Surrogate-model predictions

We ran ML-predicted r2SCAN+rVV10 on P63/mmc Ru(0001) on Pm-3m CsPbCl3(110) (remark: this method failed a lab check: work of separation) and found that its W_sep is 1 J/m^2.
When a VB(111) (Cmcm)/Pd2Si(10-10) (P-62m) stack is calculated with ML-predicted r2SCAN+rVV10, the W_sep is 3.4 J/m^2.
When P-3m1 Hf2N2S(0001) on Pnnm PtO2(100) is calculated with ML-predicted r2SCAN+rVV10, the W_sep is 2.8 J/m^2.
We ran ML-predicted r2SCAN+rVV10 on a FeB(001) (Pnma)/SiGe(110) (F-43m) stack (remark: this method failed a lab check: work of separation) and found that its W_sep is 2.5 J/m^2.
We ran ML-predicted r2SCAN+rVV10 on an InGaO3(0001) (P6_3/mmc)/AgScSe2(10-10) (P-3m1) stack and found that its W_sep is 0.9 J/m^2.
When Imm2 Cu2GeTe3(010) on Pbcn Rh2S3(001) is calculated with ML-predicted r2SCAN+rVV10 (remark: this method failed a lab check: work of separation), the W_sep is 1 J/m^2.
When Fm-3m Ir(100) on Pbam Bi2Al4O9(100) is calculated with ML-predicted r2SCAN+rVV10 (remark: this method failed a lab check: work of separation), the W_sep is 0.7 J/m^2.
When Be(0001) on Al2O3(11−20) (corundum structure) is calculated with ML-predicted r2SCAN+rVV10 (remark: this method failed a lab check: a work of adhesion's change between two substrates), the W_sep is 1.2 J/m^2.
When P63/mmc Ti(0001) on Cmcm CaAg(001) is calculated with ML-predicted r2SCAN+rVV10, the W_sep is 2.3 J/m^2.
We ran ML-predicted r2SCAN+rVV10 on R-3m LiPb(10-11) on R-3 CrI3(0001) (remark: this method failed a lab check: work of separation) and found that its W_sep is 0.7 J/m^2.
We ran ML-predicted r2SCAN+rVV10 on a Nb5Si3(100) (I4/mcm)/HfN(100) (Fm-3m) stack and found that its W_sep is 2.7 J/m^2.
When a NdAlO3(10-14) (R-3c)/HgCdTe2(112) (P-4m2) [zincblende (110)] stack is calculated with ML-predicted r2SCAN+rVV10, the W_sep is 0.5 J/m^2.
When a Cu2ZnGeS4(110) (I-42m)/ZnS(110) (F-43m) stack is calculated with ML-predicted r2SCAN+rVV10, the W_sep is 0.7 J/m^2.
When a Mg2NF(001) (I4_1/amd)/CaS(100) (Fm-3m) stack is calculated with ML-predicted r2SCAN+rVV10, the W_sep is 1 J/m^2.
When an Ir4Si5(001) (P2_1/m)/Lu(0001) (P6_3/mmc) stack is calculated with ML-predicted r2SCAN+rVV10, the W_sep is 4.2 J/m^2.
We ran ML-predicted r2SCAN+rVV10 on Pm-3m Pd3Sn(100) on R-3m Ba3As2O8(01-15) (remark: this method failed a lab check: work of separation) and found that its W_sep is 1 J/m^2.
We ran ML-predicted r2SCAN+rVV10 on a Ba2Bi2O5(10-1) (P2_1/c)/BaMg2P2(0001) (P-3m1) stack and found that its W_sep is 1 J/m^2.
We ran ML-predicted r2SCAN+rVV10 on P63/mmc Ru(10-10) on R-3m NaHoS2(10-14) (remark: this method failed a lab check: work of separation) and found that its W_sep is 1.8 J/m^2.
We ran ML-predicted r2SCAN+rVV10 on a ZnAl2Se4(100) (I-4)/SrWO4(001) (I4_1/a) stack and found that its W_sep is 0.3 J/m^2.
When a Nb2GaC(10-10) (P6_3/mmc)/LuVO4(100) (I4_1/amd) stack is calculated with ML-predicted r2SCAN+rVV10 (remark: this method failed a lab check: work of separation), the W_sep is 0.9 J/m^2.
When a HfC(100) (Fm-3m)/Ga(001) (Cmce) stack is calculated with ML-predicted r2SCAN+rVV10, the W_sep is 1.8 J/m^2.
We ran ML-predicted r2SCAN+rVV10 on the interface between Ir(001) and Ti-terminated Ti2SnC(0001) (remark: this method has passed no lab check, and failed one on pairs that react) and found that its W_sep is 6.8 J/m^2.
When a TiRe(111) (Pm-3m)/Mo(111) (Im-3m) stack is calculated with ML-predicted r2SCAN+rVV10, the W_sep is 7.9 J/m^2.
We ran ML-predicted r2SCAN+rVV10 on a MoB(001) (I4_1/amd)/SrP(10-10) (P-62m) stack (remark: this method failed a lab check: work of separation) and found that its W_sep is 2.2 J/m^2.